Neural-network predictions for known or invented materials (not first-principles results):

V_N[0] in Ti12CN3 [P6_3/mmc, No. 194] (N-rich growth conditions) was studied in ML-r²SCAN, where its E_f equals 4.53 eV.

Within ML-r²SCAN, V_P[0] in Cu3P11 [Cm, No. 8] (P-rich growth conditions) is found to have an E_f of 1.70 eV.

Within ML-r²SCAN, V_Bi[0] in Ga8BiN7 [F-43m, No. 216] (Bi-rich growth conditions) is found to have an E_f of 0.20 eV.

V_O[0] in GaTiTaO6 [Pna2_1, No. 33] (O-rich growth conditions) was studied in ML-r²SCAN, where its E_f equals 5.51 eV.

Within ML-r²SCAN, V_Bi[0] in SrBiO(BO3) [Pnma, No. 62] (Bi-rich growth conditions) is found to have an E_f of 6.05 eV.

V_Y[0] in La5YGe4 [R3, No. 146] (Y-rich growth conditions) was studied in ML-r²SCAN, where its E_f equals 1.96 eV.

Within ML-r²SCAN, V_Rh[0] in ScRhP [P-62m, No. 189] (Rh-rich growth conditions) is found to have an E_f of 1.62 eV.

Within ML-r²SCAN, V_B[0] in Al2FeB6 [Pbam, No. 55] (B-rich growth conditions) is found to have an E_f of 1.09 eV.

V_Sr[0] in Sr3Ag2Al9 [Immm, No. 71] (Sr-rich growth conditions) was studied in ML-r²SCAN, where its E_f equals 2.57 eV.

Within ML-r²SCAN, v_O[0] in Si2VO5 [P2_1/c, No. 14] (O-rich growth conditions) is found to have an E_f of 5.60 eV.

V_Rh[0] in RhSbTe [Pca2_1, No. 29] (Rh-rich growth conditions) was studied in ML-r²SCAN, where its E_f equals 3.07 eV.

A neutral Hf vacancy in TiHf3Pt4Ga4 [P-43m] (Hf-rich) was studied in ML-r²SCAN, where its E_f equals 4.09 eV.

Within ML-r²SCAN, V_O[0] in AsPO2 [P1, No. 1] (O-rich growth conditions) is found to have an E_f of 3.55 eV.

Within ML-r²SCAN, V_Sn[0] in Y10Al2NiSn5 [Cmmm, No. 65] (Sn-rich growth conditions) is found to have an E_f of 2.99 eV.

Within ML-r²SCAN, a neutral Pd vacancy in Pd2AuAs [Cmcm] (Pd-rich) is found to have an E_f of 0.80 eV.

A neutral Se vacancy in Cu3Te2As6Se [C2/m] (Se-rich) was studied in ML-r²SCAN, where its E_f equals 1.47 eV.